Surrogate-model predictions for possibly hypothetical materials:

1. rhombohedral Br3Cr (10-17) surface: ML-r2SCAN+U+rVV10 surface energy 0.30 J/m2